Throughout this document, values are a machine-learned model's estimates of what the named functional would produce, not calculations or measurements. Some random noise has been added.

The defect-defect binding energy that surrogate HSE06 assigns to zinc-blende GaAs containing an interstitial Ru atom and substitutional Bi on the Ga site as nearest neighbours (remark: all defects neutral) is 0.20 eV.
[surrogate HSE06] The neutral-state binding energy for Re on the Al sublattice immediately neighbouring interstitial B in Al2O3 (C2/m) is about 2.3 eV.
Surrogate HSE06 puts the pair dissociation energy (energy needed to split the neutral pair into isolated neutral defects) for O at a site normally held by As and P at a site normally held by In side by side in InGaAs2 at 1.2 eV.
If surrogate HSE06 is used for Sb on the Sr sublattice directly beside substitutional Sc on the Sr site in SrTiO3, the resulting association energy (energy released on pairing, with all species neutral) is about 0.6 eV.
Density functional theory with surrogate HSE06 puts the pair binding energy (neutral charge states, negative if unbound) for the first-neighbour pair formed by the O_i defect and the Ca-on-Al substitution in AlAs at 0.9 eV.
The surrogate HSE06 neutral-pair binding energy for substitutional Ru on the Ga site directly beside B on the Ga sublattice in GaN (P63mc) is about 0.86 eV.
The entry for the 1NN complex of Zn at an interstitial site with an interstitial F atom in GaN (P63mc) records the surrogate HSE06 binding energy (cost of moving the two defects far apart, all species neutral) as 3.3 eV.
In the surrogate HSE06 description of the first-neighbour pair formed by the Ta_i defect and substitutional Bi on the Zn site in crystalline InGaZnO4, with Ga and Zn ordered in rows (remark: all defects neutral), the defect-defect binding energy is -0.2 eV.
In the case of Mg occupying one Si site and H at an interstitial site in adjacent positions in the β-Si3N4 lattice, the pair binding energy (neutral charge states, negative if unbound) from surrogate HSE06 is about 4.4 eV.
The surrogate HSE06 prediction for the association energy (energy released on pairing, with all species neutral) of an interstitial O atom directly beside S on the O sublattice in Ga2O3 (C2/m) is 0.50 eV.
For reference, the surrogate HSE06 binding energy (neutral pair relative to its separate neutral parts, positive if bound) for a complex of the Sc_Zr substitutional defect and the N interstitial at nearest-neighbour separation in monoclinic ZrO2 is 1.4 eV.
In the case of a single N interstitial and Pd at an interstitial site side by side in WSe2 (P63/mmc), the pair binding strength (energy by which the neutral pair lies below its separate neutral constituents) from surrogate HSE06 is 0.9 eV.
